Cu10CdFe4Sn5S20 in I-42m | ML-r2SCAN shifted to the HSE06 gap | static refractive index n(0): 2.94
Rb2Bi2(TeO3)3F2 in Cm | ML-DFT (r2SCAN) | ΔE to next CB: 0.43 eV
Fr2NaGaH6 in Fm-3m | ML-DFT (r2SCAN) | predicted minimum direct band gap with spin-orbit coupling: 2.57 eV
WMoNiIr in Pmmm | ML-DFT (r2SCAN) | lowest bare plasma energy over all polarisations: 5.37 eV
amorphous Ge52Ga17S5Se26 | ML-r2SCAN+rVV10 (remark: a learned potential made the glass) | bond length averaged over all bonds: 2.464 Å
Na3ErCl6 in P2_1/c, (010) surface | ML-r2SCAN+rVV10 (remark: 4f levels left out) | predicted surface band gap: 5.57 eV
Y2CuAl in Amm2 | ML-DFT (r2SCAN) | calculated density: 4.76 g cm⁻³
Sr2GaF6 in Fm-3m, calculated at 300 K | ML-DFT (r2SCAN) | percentage contribution of tunneling to thermal conductivity: 30.4
P6_3/mmc Zn(0001) deposited on Fm-3m VH2(111) | ML-r2SCAN+rVV10 | shortest distance across the interface: 1.98 Å
Co2MgSnO6 in R3 | ML-DFT (r2SCAN) | maximum piezoelectric coupling k² for the thickness mode: 0.69 %
FeTaO2 in Pmm2 | ML-DFT (r2SCAN) | total DOS at the Fermi energy: 0.148 per eV per atom
Fe4OF11 in P1 | ML-r2SCAN+U and HSE06 | IR intensity of the most intense mode: 1069 km/mol
Ti2W3Zn in R-3m | ML-DFT (r2SCAN) | ωp,max: 4.20 eV
MoPt7 in I4/mmm | ML-DFT (r2SCAN) | absorption cross section per particle volume (C_abs/V) for a small sphere immersed in water, 400 to 700 nm: 8.78 μm²/μm³
Sc3C2O in P6_3/mmc | ML-DFT (r2SCAN) | lowest plasmon energy ħω_pl: 9.3 eV
InScN2 in Pmc2_1, calculated at 300 K | ML-DFT (r2SCAN) | phonon thermal conductivity for a grain size of 100 nm: 17.9 W/m·K